Predictions of a model fitted to DFT for materials that may not exist:

Within ML-r²SCAN shifted to the HSE06 gap, Li3Cd6Fe2CoO18 [P3] is found to have a direct-transition absorption coefficient α(589 nm) of 7.9 per μm.

Within ML-r²SCAN+rVV10, a-Si0.66N0.2H0.1O0.04 (mass density 1.570 g cm⁻³) (remark: a learned potential made the glass; the potential biases the coordination) is found to have a CN_avg of 3.6.

Bi2Rh4CuSb3 [P-4m2] was studied in ML-DFT (r2SCAN), where its elastic modulus c13 equals 112 GPa.

Within ML-r²SCAN+rVV10, Ga4In4I3 [C2/m] is found to have a Debye temperature θD of 141 K.

V4AlSb2 [I4/mmm] was studied in ML-DFT (r2SCAN) (remark: probably metallic, and in good metals electrons carry most of the heat), where its κL,min equals 0.91 W/(m K).

RbPaN2 [Pbca] was studied in ML-DFT (r2SCAN), where its energy separation to the next conduction band equals 0.02 eV.

Within ML-DFT (r2SCAN), Dy3Rh3CuZn2 [R3m] is found to have a minimum plasma frequency of 3.36 eV.

Within ML-DFT (r2SCAN), MnNi2AgGe2Pd3 [I-4m2] is found to have a reflectance (λ = 650 nm) of 55.6 %.

La4GaSbN [Cmcm] was studied in ML-r²SCAN+rVV10, where its ρλ product along the least favorable axis equals 42.7 ×10⁻¹⁶ Ω m².

IrPO3 [Pnn2] was studied in ML-r²SCAN, of the electrons alone, at long wavelengths, where its optical refractive index equals 2.19.

Within ML-DFT (r2SCAN), Pd5ZnPt [P4/mmm] is found to have a bandgap calculated with spin–orbit coupling (SOC) of 0.00 eV.

Fr9Sn2GeS9 [P-1] was studied in ML-DFT (r2SCAN), where its theoretical density equals 5.25 g/cm^3.